Approximate values from a learned model for known or invented materials (not first-principles results):

ML-r2SCAN run on NbCr₃Na₂Se₈ [P2/m] finished: mean lattice thermal conductivity with one isotope of each element at 300 K by the Boltzmann equation in r2SCAN = 2.45 W/(m K)
ML-r2SCAN run on BaB4S7 [Pmn21], at 300 K finished: isotopically pure lattice thermal conductivity = 6.3 W/(m K)
ML-r2SCAN run on AlLaRaO₄ [P2₁2₁2₁], absolute temperature 300 K finished: isotopically pure lattice thermal conductivity = 1.99 W/(m K)
ML-r2SCAN run on Si₅Ge₃Te₉PbSe [P1̄] finished: mean lattice thermal conductivity with one isotope of each element at 300 K by the Boltzmann equation in r2SCAN = 0.57 W/(m K)
ML-r2SCAN run on Al₂SrO₄ [Ama2], absolute temperature 300 K finished: isotopically pure lattice thermal conductivity = 2.24 W/(m K)
ML-r²SCAN+rVV10 run on AlGeTe [P3m1], absolute temperature 300 K finished: isotopically pure lattice thermal conductivity = 21.9 W/(m K)
ML-r²SCAN+rVV10 run on SnGeS2 [P321] finished: mean lattice thermal conductivity with one isotope of each element at 300 K by the Boltzmann equation in r2SCAN = 1.46 W/(m K)
ML-r2SCAN run on Dy₂O₃ [C2/m] finished: mean lattice thermal conductivity with one isotope of each element at 300 K by the Boltzmann equation in r2SCAN = 3.9 W/(m K)
ML-r²SCAN+U run on Ga₂Al₄Sr₃Ba₆O₁₈ [P2], absolute temperature 300 K finished: isotopically pure lattice thermal conductivity = 1.36 W/(m K)
ML-r2SCAN run on W₇Te₁₂S₁₄ [P3], temperature: 300 finished: mean lattice thermal conductivity with one isotope of each element at 300 K by the Boltzmann equation in r2SCAN = 7.0 W/(m K)
ML-r2SCAN run on TaY₂SbO₈ [R3̄] finished: mean lattice thermal conductivity with one isotope of each element at 300 K by the Boltzmann equation in r2SCAN = 2.92 W/(m K)
ML-r2SCAN run on FrGa₃Se₂O₆F₆ [P6₃mc], absolute temperature 300 K finished: isotopically pure lattice thermal conductivity = 1.95 W/(m K)